Approximate values: calculated results with some random noise added.

Estimated Eb for neutral defects (energy released on pairing) for a Fᵢ-Sn_In pair in bixbyite indium(III) oxide (remark: F_i can rearrange into a lower defect) (approximate HSE06): about 1.76 eV.
The predicted Eb for neutral defects (energy released on pairing) for a Siᵢ-Zn_Si pair in Si (silicon) (remark: Zn_Si–Si_i(0) has rearranged away from the named sites), using approximate HSE06, is about 4.26 eV.
Result for a N_O-N_O pair in rhombohedral LAO, approximate HSE06 level, Eb for neutral defects (energy released on pairing): about 0.73 eV.
With exchange and correlation described by approximate HSE06, the Eb for neutral defects (energy released on pairing) for a Vac_As-Se_As pair in GaAs (gallium(III) arsenide) (remark: the host may rearrange around Se_As–v_As(0); Se_As–v_As can rearrange into a lower defect; v_As can rearrange into a lower defect) is 1.3 eV.
The Eb for neutral defects (energy released on pairing) for F on N's site next to Sn on Ga's site in wurtzite GaN (P63mc), according to approximate HSE06, is about 1.26 eV.
Based on approximate HSE06, the Eb for neutral defects (energy released on pairing) for a W_Hf-Ba_Hf pair in monoclinic hafnia (#14) (remark: the host may rearrange around Ba_Hf(0)) is estimated at about 4.54 eV.
When a Vac_S-Vac_S pair in tungstenite (tungsten disulphide) (#194) is treated with approximate HSE06, the Eb for neutral defects (energy released on pairing) is about -0.27 eV.
Using approximate HSE06, we find that the Eb for neutral defects (energy released on pairing) for a Si_Ga-Fe_Ga pair in monoclinic gallium(III) oxide is about 0.78 eV.
System: a C_As-Be_B pair in cubic boron arsenide (remark: Be_B–C_As(0) may not be converged); functional: approximate HSE06; Eb for neutral defects (energy released on pairing): 0.54 eV.
Approximate HSE06 puts the Eb for neutral defects (energy released on pairing) for F on O's site next to Ti on Hf's site in monoclinic HfO2 (P21/c) at 2.13 eV.
If approximate HSE06 is used for a S_P-Cd_Ga pair in GaP (gallium(III) phosphide), the resulting Eb for neutral defects (energy released on pairing) is about 3.37 eV.
The approximate HSE06 functional places the Eb for neutral defects (energy released on pairing) for an In_Zn-Ag_Zn pair in ZnO (zinc(II) oxide) at 1.72 eV.
Approximate HSE06 puts the Eb for neutral defects (energy released on pairing) for Ti on Al's site next to interstitial H in wurtzite AlN (P63mc) at 2.63 eV.
For reference, the approximate HSE06 Eb for neutral defects (energy released on pairing) for a S_As-N_As pair in GaAs (gallium(III) arsenide) is 0.03 eV.
For a system consisting of a Sb_Sn-N_O pair in cassiterite (stannic oxide), the approximate HSE06 Eb for neutral defects (energy released on pairing) is 1.31 eV.
This section concerns a Sc_Hf-In_Hf pair in monoclinic hafnia (#14), whose Eb for neutral defects (energy released on pairing) in approximate HSE06 is about 0.61 eV.
The short answer is that the approximate HSE06 Eb for neutral defects (energy released on pairing) for interstitial H next to interstitial N in wurtzite AlN (P63mc) is 3.85 eV.
